Rough figures, taken from calculations and perturbed at random

{"compound": "YOF", "space_group": "R-3m", "system": "vacancy-mediated B diffusion, rhombohedral, on Y's site, paired with a vacancy of Y, charge -3", "method": "approximate HSE06", "remark": "The lowest form's or the saddle's largest moves, in the smaller cell and then in HSE06, add up to over 0.8 Å, so HSE06's value is less sure", "energy barrier for diffusion (excluding formation) (within the (0 0 1) plane) [eV]": 3.07}
{"compound": "bixbyite Sc2O3", "system": "Sc monovacancy paired with substitutional F on the O site at nearest-neighbour distance", "method": "approximate HSE06", "remark": "at or just beyond a band edge in HSE06", "location of ε(-2/-4) above the valence band edge [eV]": 5.83}
{"compound": "zinc-blende CdTe", "system": "As atom occupying a Te site next to As in place of one Te atom", "method": "approximate HSE06", "binding energy (positive if they attract) (Fermi level at mid-gap) [eV]": -0.56}
{"compound": "InGaZnO4", "space_group": "P2/m", "system": "complex of the Li_Zn substitutional defect and Ga substituting for Zn at nearest-neighbour separation, an ordered alloy", "method": "approximate HSE06", "binding energy of the neutral pair [eV]": 3.31}
{"compound": "monoclinic HfO2", "space_group": "P21/c", "system": "Ti occupying one Hf site immediately neighbouring substitutional C on the O site", "method": "approximate HSE06", "remark": "some electrons of C_O–Ti_Hf(-3) may be the host's own", "transition level below conduction band (-2/-3) [eV]": 0.28}
{"compound": "La2O3", "space_group": "P-3m1", "system": "Ti(i) in charge state +2, hexagonal, unpaired electrons: 2", "method": "approximate HSE06", "remark": "The lowest form's or the saddle's largest moves, in the smaller cell and then in HSE06, add up to over 0.8 Å, so HSE06's value is less sure", "rate-limiting migration barrier (within the (0 0 1) plane) [eV]": 1.54}
{"compound": "YF3", "space_group": "Pnma", "system": "interstitially diffusing P with charge +5, orthorhombic", "method": "approximate HSE06", "remark": "1 of the search's elastic bands or relaxations gave no result, which could hide a lower path", "kinetic barrier to long-range diffusion (along [0 1 0]) [eV]": 2.52}
{"compound": "zinc-blende BAs", "system": "As_B-Be_B complex", "method": "approximate HSE06", "complex binding energy for total charge +1 [eV]": 0.9}
{"compound": "MgO", "space_group": "Fm-3m", "system": "Al on Mg's site next to a vacancy of Mg", "method": "approximate HSE06", "transition level above valence band (0/-1) [eV]": 0.73}
{"compound": "Si-I", "system": "nearest-neighbor pair of platinum replacing a silicon atom and a bismuth atom occupying a silicon site", "method": "approximate HSE06", "binding energy (positive if they attract) (Bi_Si(+1) + Pt_Si(0) → Bi_Si–Pt_Si(+1)) [eV]": 0.22}
{"compound": "β-Si3N4", "system": "magnesium atom occupying a silicon site beside a C_Si substitution", "method": "approximate HSE06", "remark": "the host may rearrange around C_Si–Mg_Si(+1)", "binding energy (positive if they attract) (C_Si(+1) + Mg_Si(0) → C_Si–Mg_Si(+1)) [eV]": 2.76}
{"compound": "zinc-blende InP", "space_group": "F-43m", "system": "nearest-neighbor pair of the In vacancy and substitutional C on the P sublattice", "method": "approximate HSE06", "remark": "C_P–v_In can rearrange into a lower defect; v_In can rearrange into a lower defect", "defect-pair binding energy for C_P(-1) + v_In(-2) → C_P–v_In(-3) [eV]": -0.3}
{"compound": "Ga2O3", "system": "interstitial Ni atom in charge state +1, β-phase, unpaired electrons: 1", "method": "approximate r2SCAN", "long-range migration barrier (along [0 1 0]) [eV]": 0.41}
{"compound": "rutile GeO2", "system": "+1 state of Li(i)", "method": "approximate r2SCAN", "migration barrier (along [0 0 1]) [eV]": 0.17}
{"compound": "cubic In2O3", "system": "interstitial F next to interstitial H", "method": "approximate HSE06", "remark": "F_i can rearrange into a lower defect", "binding energy (positive if they attract) (F_i(0) + H_i(+1) → F_i–H_i(+1)) [eV]": 0.42}
{"compound": "wurtzite GaN", "space_group": "P63mc", "system": "fluorine replacing a nitrogen atom paired with a Zn_Ga substitution", "method": "approximate HSE06", "neutral binding energy [eV]": 3.6}
{"compound": "alpha-Al2O3", "space_group": "R-3c", "system": "Ga on the Al sublattice paired with the N-on-O substitution at nearest-neighbour distance", "method": "approximate HSE06", "binding energy of the pair in charge state 0 [eV]": -0.01}
{"compound": "ZrSiO4", "system": "N on O moving with a neighbouring V_O carrying total charge +1, zircon-type", "method": "approximate r2SCAN", "remark": "In r2SCAN a form with the empty site further from the guest, or the host further rearranged, lies up to 0.5 eV below the lowest compact form; The r2SCAN search in 96 sites also met a path whose top is at only about 1.8 eV", "diffusion barrier (along [1 0 0]) [eV]": 2.08}
{"compound": "HfSiO4", "space_group": "I41/amd", "system": "La_Hf substitutional defect adjacent to one Al atom in place of a host Si atom", "method": "approximate HSE06", "remark": "Al_Si–La_Hf can rearrange into a lower defect", "binding energy (positive if they attract) (Al_Si(0) + La_Hf(0) → Al_Si–La_Hf(0)) [eV]": -0.25}
{"compound": "α-quartz SiO2", "system": "F on O's site next to Sn on Si's site", "method": "approximate HSE06", "remark": "the host may rearrange around F_O–Sn_Si(-1)", "position of the 0/-1 level above the VBM [eV]": 4.29}
{"compound": "CuAu-I ordered InGaAs2", "space_group": "P-4m2", "system": "Zn_Ga-V_Ga pair, an ordered alloy", "method": "approximate HSE06", "remark": "Zn_Ga–v_Ga(-2) is lower with its parts further apart; the host may rearrange around Zn_Ga–v_Ga(-2); Zn_Ga–v_Ga can rearrange into a lower defect; v_Ga can rearrange into a lower defect", "complex binding energy for total charge -2 [eV]": 0.12}
{"compound": "orthorhombic Si2N2O", "system": "P_Si-H_i pair", "method": "approximate HSE06", "binding energy, neutral complex from neutral partners [eV]": 3.35}
{"compound": "SiC", "system": "Sn interstitial [0], 4H", "method": "approximate r2SCAN", "remark": "r2SCAN's barrier changed by +0.55 eV from the smaller supercell to the larger, so it may not be converged in the cell's size", "activation energy for migration (within the (0 0 1) plane) [eV]": 3.32}
{"compound": "zinc-blende GaAs", "system": "Te at an As site beside Ga on the As site", "method": "approximate HSE06", "E_B (neutral) [eV]": 1.3}
{"compound": "wurtzite AlN", "space_group": "P63mc", "system": "nearest-neighbour pair of Hf substituting for Al and substitutional Hf on the Al site", "method": "approximate HSE06", "binding energy (positive if they attract) (Hf_Al(0) + Hf_Al(+1) → Hf_Al–Hf_Al(+1)) [eV]": 0.36}
{"compound": "SnO", "space_group": "P4/nmm", "system": "Zr(i) in the +2 charge state, tetragonal", "method": "approximate r2SCAN", "remark": "In r2SCAN a form with the displaced host atom further from the guest, or the host further rearranged, lies up to 0.6 eV below the lowest compact form; The lowest form's or the saddle's largest moves, in the smaller cell and then in HSE06, add up to over 0.8 Å, so HSE06's value is less sure", "migration barrier (within the (0 0 1) plane) [eV]": 1.91}
{"compound": "cubic diamond (C)", "system": "O on C's site next to P on C's site", "method": "approximate HSE06", "binding energy (positive if they attract) (between neutral defects) [eV]": 3.87}
{"compound": "CoSi2", "space_group": "Fm-3m", "system": "germanium hopping via vacancies, fluorite-type, on Si's site, paired with a vacancy of Si", "method": "approximate r2SCAN", "migration barrier (in all three dimensions) [eV]": 2.11}
{"compound": "TiO2", "space_group": "I41/amd", "system": "Zr_Ti–V_Ti complex, q = -4, anatase", "method": "approximate r2SCAN", "remark": "The r2SCAN search in 96 sites also met a path whose top is at only about 2.0 eV", "energy barrier for diffusion (excluding formation) (in all three dimensions) [eV]": 2.62}
{"compound": "cubic Y2O3", "space_group": "Ia-3", "system": "Ca in place of one Y atom beside Ca in place of one Y atom", "method": "approximate HSE06", "binding energy of the pair in charge state 0 [eV]": 0.44}
{"compound": "bulk 2H-MoS2", "system": "Ti on Mo's site next to interstitial H", "method": "approximate HSE06", "energy released by the reaction Ti_Mo(-1) + H_i(+1) → Ti_Mo–H_i(0) [eV]": 0.33}
{"compound": "germanium", "system": "sulfur at a germanium site beside aluminum on the germanium site", "method": "approximate HSE06", "energy lowering upon pairing, Al_Ge(-1) + S_Ge(0) → Al_Ge–S_Ge(-1) [eV]": 0.68}